amorphous Y52Al32Hf16 oxide by ML-r2SCAN+rVV10 (remark: a learned potential made the glass) => Young's modulus (Y) 126 GPa
amorphous 67TiO₂-33MgO (mol%) by ML-r2SCAN+rVV10 (remark: a learned potential made the glass) => Young's modulus (Y) 124 GPa
amorphous Si62N35H3 at 2.383 g/cm³ by ML-r2SCAN+rVV10 (remark: a learned potential made the glass) => Young's modulus (Y) 142 GPa
amorphous 85Nb₂O₅·15Bi₂O₃ by ML-r2SCAN+rVV10 (remark: a learned potential made the glass) => Young's modulus (Y) 63 GPa
amorphous Cu₁₂Ga₇Se₈₁ by ML-r2SCAN+rVV10 (remark: a learned potential made the glass) => Young's modulus (Y) 18.2 GPa
amorphous Zn51Hf45Ti4 oxide by ML-r2SCAN+rVV10 (remark: a learned potential made the glass) => Young's modulus (Y) 118 GPa
amorphous Ni62Hf38 oxide by ML-r2SCAN+rVV10 (remark: a learned potential made the glass) => Young's modulus (Y) 126 GPa
amorphous Sb86W14 oxide by ML-r2SCAN+rVV10 (remark: a learned potential made the glass) => Young's modulus (Y) 69 GPa